glassy B0.63Si0.24Al0.13O1.62; ML-r2SCAN with HSE06's shift (remark: a learned potential made the glass; this method failed a lab check); predicted Tauc optical gap 7.65 eV